Estimated by a model fitted to DFT

| Compound | Theory | Remark | Ideal work of separation [J/m²] |
|---|---|---|---|
| P4mm barium titanate (210) with an Im3̄m tantalum (110) overlayer | ML-estimated r2SCAN+rVV10 | this method failed a lab check: work of separation | 2.35 |
| Fm-3m LaTe(100) on I41/amd LuVO4(110) | ML-estimated r2SCAN+rVV10 | this method failed a lab check: work of separation | 1.12 |
| P6₂22 niobium digermanide (0001) with a Pm3̄m praseodymium hexaboride (111) overlayer | ML-estimated r2SCAN+rVV10 | - | 2.26 |
| P2/c GdTaO4(001) on P63mc AlN(11-20) | ML-estimated r2SCAN+rVV10 | - | 2.88 |
| P6₃/mmc CaIn₂P₂ (0001) with an I4/mcm dihafnium silicide (211) overlayer | ML-estimated r2SCAN+rVV10 | this method failed a lab check: work of separation | 2.28 |
| P4/nmm lanthanum fluorosulfide (001) with a C2/m CuAl (101̄) overlayer | ML-estimated r2SCAN+rVV10 | this method failed a lab check: work of separation | 1.04 |
| Pm-3m LuPd(110) on Pnma Ca3AsN(100) | ML-estimated r2SCAN+rVV10 | this method failed a lab check: work of separation | 1.3 |
| P3̄m1 platinum diselenide (0001) with a P6₃/mmc nickel antimonide (101̄1) overlayer | ML-estimated r2SCAN+rVV10 | - | 1.08 |